Compound; Symmetry; Theory; Frequency of the highest polar LO mode [cm^-1]
monoclinic KSiAsTe; P2_1/c; ML-r²SCAN+rVV10 and r²SCAN; 431
triclinic CsRbAlGaBr8; P-1; ML-r²SCAN+rVV10 and r²SCAN; 392
LiCaSb; P63/mmc; ML-r²SCAN and r²SCAN+rVV10; 385
monoclinic ZnCoSi2O6; C2/c; ML-r²SCAN+U and HSE06; 1138
monoclinic Hg2WO4; C2/c; ML-r2SCAN meta-GGA; 892
cubic Al6VO8; Fm-3m; ML-r²SCAN+U and HSE06; 793
Rb3NaS2; Ibam; ML-r²SCAN+rVV10 and r²SCAN; 249
monoclinic Zn3Mo2O9; P2_1/m; ML-r2SCAN meta-GGA; 995
monoclinic CeTh3Sb6W3O26; P2_1; ML-PBEsol+U; 887
monoclinic Zr3Cu2PdF18; Cm; ML-r²SCAN+U and HSE06; 685
orthorhombic BaYCuTeS2; Cmcm; ML-r²SCAN+rVV10 and r²SCAN; 299
cubic Zn4P6N12Te; I-43m; ML-r2SCAN meta-GGA; 1168
orthorhombic Ba2ScGaS5; Cmc2_1; ML-r²SCAN and r²SCAN+rVV10; 402
tetragonal Ga4SnSb2Se; I-42m; ML-r²SCAN and r²SCAN+rVV10; 242
KBa4Bi3O; I4/mcm; ML-r²SCAN and r²SCAN+rVV10; 318
monoclinic ZrTa3O6; P2_1; ML-r²SCAN+U; 727